Machine-learning estimates, not calculations

Q: What does ML-predicted HSE06 give for an O-site vacancy adjacent to an Y substitutional on Si in low quartz (SiO2) (remark: shallow levels aren't counted)?
A: The transition level above valence band (+1/-1) is 4.46 eV.

Q: What does ML-estimated HSE06 give for the Mn interstitial adjacent to a Si substitutional on La in rhombohedral perovskite LaAlO3 (remark: shallow levels aren't counted)?
A: The transition level above valence band (+5/+4) is 0.84 eV.